Estimates from a network trained on simulations for possibly hypothetical materials

At the ML-DD-RSH-CAM level, Hᵢ in KMnS in Pnma (remark: further charges may be stable) shows a (0/−) defect level below the bottom of the conduction band of 1.16 eV.

According to ML-HSE06, Sc_{In} in BiIn₃Te₆ in P-1 (remark: further charges may be stable) has a (0/−) defect level below the bottom of the conduction band of 0.01 eV.